Estimated by a model fitted to DFT

ML-r2SCAN+rVV10 gives P-4m2 HgCdTe2(100) [zincblende (110)] on F-43m BeTe(110) a work of separation of 0.17 J/m².

ML-r2SCAN+rVV10 predicts that orthorhombic KCuO2(110) covered by orthorhombic MgGeN2(120) has a work of separation of 1 J/m².

ML-r2SCAN+rVV10 gives rock-salt KI(100) covered by cubic V3Sb(110) (remark: this method failed a lab check: work of separation) a work of separation of 0.68 J/m².

ML-r2SCAN+rVV10 predicts that cubic NaF(100) covered by P-AuBr(001) has a work of separation of 0.17 J/m².

ML-r2SCAN+rVV10 gives δ-Ni2Si(001) covered by trigonal TiTe2(0001) a work of separation of 1.17 J/m².

ML-r2SCAN+rVV10 predicts that orthorhombic Nb3B4(101) covered by hexagonal Ti(0001) has a work of separation of 5.62 J/m².

ML-r2SCAN+rVV10 gives rhombohedral CaCN2(11-20) covered by rhombohedral As(0001) (remark: this method failed a lab check: work of separation) a work of separation of 0.36 J/m².

ML-r2SCAN+rVV10 predicts that CuAu(101) on LaScO3(001) (orthorhombic perovskite structure) (remark: this method failed a lab check: a work of adhesion's change between two substrates) has a work of separation of 1.06 J/m².

ML-r2SCAN+rVV10 predicts that fcc Ag(111) covered by CsCl-type NdZn(111) has a work of separation of 2.24 J/m².

ML-r2SCAN+rVV10 predicts that trigonal SnSe2(0001) covered by tetragonal Nb5Se4(110) (remark: this method failed a lab check: work of separation) has a work of separation of 0.59 J/m².

ML-r2SCAN+rVV10 gives rock-salt NdTe(100) covered by monoclinic NbAs2(001) a work of separation of 2 J/m².

ML-r2SCAN+rVV10 gives L12 CuAu3(110) covered by cubic Ca(110) a work of separation of 3.44 J/m².

ML-r2SCAN+rVV10 predicts that tetragonal SrO2(001) covered by pyrochlore Bi2Ru2O7(110) (remark: this method failed a lab check: work of separation) has a work of separation of 1.55 J/m².

ML-r2SCAN+rVV10 gives P63/mmc Ti3SiC2(0001) on P6/mmm YSi2(10-11) a work of separation of 3.52 J/m².

ML-r2SCAN+rVV10 predicts that R-3m KNdS2(0001) on Pm-3m SrZrO3(100) has a work of separation of 0.55 J/m².

ML-r2SCAN+rVV10 predicts that Fm-3m Co(100) on Cmcm DyCl3(021) (remark: this method failed a lab check: work of separation) has a work of separation of 0.78 J/m².